| formula | symmetry | system | functional | result |
|---|---|---|---|---|
| tetragonal Ga3Mg3PF20 | I4/m | - | ML-r2SCAN+rVV10 | hole eff. mass 12 m0 |
| hexagonal Ni5Sr | P6/mmm | (10-10) surface plane | an ML model of the study of adsorption in HSE06 (starting from r2SCAN's structures) | energy of adsorption of H2O from the Heyd–Scuseria–Ernzerhof (HSE06) functional -0.7 eV |